Machine-learning estimates, not calculations

Compound  Symmetry  Case  Functional  Migration barrier [eV]
hexagonal cobalt metal  No. 194  diffusion of the Sr_Co-Vac_Co complex, hcp  estimated DFT-r2SCAN  1.43
hexagonal tantalum(III) nitride  No. 187  diffusion of the B_Ta-Vac_Ta complex, WC-type  surrogate DFT-r2SCAN  3.01
GaP  F-43m  Si migration by the vacancy mechanism, zinc-blende, on Ga's site, paired with a vacancy of Ga, charge -2  ML-estimated DFT-r2SCAN  2.49
hexagonal gallium mononitride  No. 186  interstitial Fe diffusion, wurtzite, 3+ charge state  ML-DFT-r2SCAN  1.47
cubic aluminium arsenide  No. 216  interstitial Zr diffusion, zinc-blende, 1+ charge state  estimated DFT-HSE06  2.21
tetragonal zirconium(IV) oxide  No. 137  interstitial Ag diffusion, tetragonal, 1+ charge state  estimated DFT-HSE06  1.61
LiTaO3  R3c  Ar migration by the interstitial mechanism, rhombohedral, charge 0  ML-DFT-HSE06  0.85
BN  P63/mmc  Cr migration by the interstitial mechanism, hexagonal, charge +1  surrogate DFT-r2SCAN  0.35
trigonal silicon(IV) oxide  No. 154  interstitial Sc diffusion, α-quartz, 3+ charge state  estimated DFT-HSE06  0.46
cubic zinc telluride  No. 216  diffusion of the C_Te-Vac_Te complex, zinc-blende, neutral charge state  estimated DFT-r2SCAN  1.82
SrTiO3  I4/mcm  Ni migration by the interstitial mechanism, tetragonal, charge 0  surrogate DFT-HSE06  1.22
cubic calcium difluoride  No. 225  interstitial Sb diffusion, fluorite-type, 5+ charge state  ML-DFT-r2SCAN  2.95
monoclinic hafnium(IV) oxide  No. 14  diffusion of the As_O-Vac_O complex, monoclinic, 1- charge state  surrogate DFT-r2SCAN  3.23
cubic columbium  No. 229  interstitial N diffusion, bcc  ML-estimated DFT-r2SCAN  1.29
trigonal lanthanum sesquioxide  No. 164  interstitial Ni diffusion, hexagonal, 1+ charge state  ML-estimated DFT-HSE06  0.65
tetragonal hafnium(IV) silicate  No. 141  interstitial Mn diffusion, zircon-type, 3+ charge state  ML-DFT-r2SCAN  0.67